1. BiSn2Co [P-3]: ML-r2SCAN+rVV10 predicted band gap 0.00 eV